At the ML-r2SCAN+rVV10 level, amorphous As0.1Te0.68Se0.22 (remark: a learned potential made the glass) shows a Young's modulus of 18.0 GPa.
At the ML-r²SCAN level, monoclinic RaCa3Ti4O12 (Pm) shows an effective mass of a hole (m*_h) of 2.57 m_0.
At the ML-r2SCAN+rVV10 level, ML HfSe2 in contact with In(101) shows a work of separation without relaxation of 0.48 J/m^2.
At the ML-r²SCAN level, BaNaAl2H9 (P1) (at 300 K) shows an isotopically pure κ_ph of 2.22 W/mK.
At the ML-r²SCAN level, monoclinic Sr8RhAu2 (C2/m) shows a predicted band gap of 0.00 eV.
At the ML-r²SCAN level, a neutral missing O atom in tetragonal BaAg2SbPd2O10 (P4/mmm) (O-rich) shows a formation energy E_f of 0.39 eV.
According to ML-r2SCAN+rVV10, the (112) surface of CaInN (P4/nmm) has a γ_surf of 0.88 J/m^2.
According to ML-r²SCAN, amorphous SiO2/HfO2 with an oxide layer of 75% Bi and 25% Nb (remark: a learned potential made the glass; this method failed a lab check; the HfO2 is largely crystalline) has a V_th shift of -0.576 V.
At the ML-r2SCAN with HSE06 band edges level, an Al-on-Ge substitution in monoclinic Be2Ge2As3P (C2) (optimal growth conditions for forming the defect) (remark: further charges may be stable) shows a defect formation energy with E_F halfway between the VBM and CBM of -0.01 eV.
According to ML-r²SCAN, a (41-50)-oriented surface of hexagonal Ca2Mg12Pt7 (P-6) has a γ_surf of 1.04 J/m^2.
At the ML-r²SCAN level, a (100)-oriented surface of monoclinic Sc3Ta7Nb4C10 (C2/c) shows a work function Φ of 4.11 eV.
According to an ML model of the study of a defect (r2SCAN+rVV10, against HSE06's band edges), H in an interstitial position in rhombohedral Ba5La7Mg21As25 (R-3c) (remark: further charges may be stable) has a defect formation energy E_f (E_F at midgap, most favorable chemical potentials) of 0.75 eV.